Within ML-r²SCAN+rVV10, amorphous Fe95Lu5 oxide (remark: a learned potential made the glass) is found to have a formation energy of -2.10 eV/atom.
Within ML-HSE06, amorphous As20Te80 (remark: a learned potential made the glass) is found to have an estimated gap without tail states of 1.18 eV.